Predictions of a model fitted to DFT for materials that may not exist (not calculations)

crystal & method & interface dipole potential [eV] \\
\hline
SrMg(100)/trigonal SiO2(01-11), coincidence cell 3 & ML-r2SCAN+rVV10 & -1.64 \\
Nd2O3(0001)/Ag4SiO4(101) & ML-r2SCAN+rVV10 & -0.22 \\
Li2Se(110)/CeO2(111) & ML-r2SCAN+rVV10 & 0.21 \\
hexagonal BN(0001)/Ca2AsI(10-14) & ML-r2SCAN+rVV10 & -0.34 \\
SnO2(110)/TiS3(001) & ML-r2SCAN+rVV10 & 0.69 \\
hexagonal BN(0001)/K2Pt(110), coincidence cell 3 & ML-r2SCAN+rVV10 & 0.12 \\
DyH2(110)/CuInS2(110) & ML-r2SCAN+rVV10 & -2.99 \\
SrZn2P2(10-11)/CuSbS2(001) & ML-r2SCAN+rVV10 & -0.56 \\
Ac(111)/AgAlO2(10-10) & ML-r2SCAN+rVV10 & -1.08 \\
Li(100)/SrGeO3(10-1) & ML-r2SCAN+rVV10 & -0.09 \\
Pm-3m Na3OCl(100) on I-42d CuInS2(110) & ML-r2SCAN+rVV10 & -2.15 \\
CsS(011)/trigonal La2O3(0001) & ML-r2SCAN+rVV10 & -1.25 \\